Surrogate-model predictions

Crystal, Functional, Remark, Interfacial work of separation [J m⁻²]
TiW (111) [bcc (111)] covered by IrO2 (100), surrogate r2SCAN+rVV10, -, 6.8
NdMg2 (111) covered by Pt2Ge3 (100), surrogate r2SCAN+rVV10, -, 3.1
ScSi (111) covered by HgPo (110), surrogate r2SCAN+rVV10, -, 1.6
P-3m1 Pr2O2S(01-11) on I4/mmm Sr3Ti2O7(001), surrogate r2SCAN+rVV10, -, 1
NiAs (10-10) covered by MoP (10-11), surrogate r2SCAN+rVV10, -, 2.2
MgCl2 (0001) covered by Ti2C (100), surrogate r2SCAN+rVV10, this method failed a lab check: work of separation, 0.4
I4/mcm W5Si3(101) on P63/mmc Zr(0001), surrogate r2SCAN+rVV10, -, 4.4
ilmenite-type CaSnO3 (10-14) covered by Ag2O3 (110), surrogate r2SCAN+rVV10, -, 1.6
In(101) on Si-ended Mo5Si3(110) (W5Si3 structure), surrogate r2SCAN+rVV10, "this method has passed no lab check, and failed one on pairs that react", 1.5
Fm-3m HfN(100) on P6222 NbSi2(10-10), surrogate r2SCAN+rVV10, -, 2.7
P4/nmm AgLaOS(001) on Fd-3m Co3O4(100), surrogate r2SCAN+rVV10, -, 2.2
ReB2 (10−10) covered by V (110), surrogate r2SCAN+rVV10, "this method has passed no lab check, and failed one on pairs that react", 6.4
Fm-3m ZrN(100) on P63/mmc V2AlC(0001), surrogate r2SCAN+rVV10, -, 2.9
IrGe (001) covered by Ni2Ge (100), surrogate r2SCAN+rVV10, -, 2.6
BaF2 (110) covered by TaGe2 (0001), surrogate r2SCAN+rVV10, this method failed a lab check: work of separation, 1
P-6m2 MoP(10-10) on Fm-3m AgBr(100), surrogate r2SCAN+rVV10, this method failed a lab check: work of separation, 0.9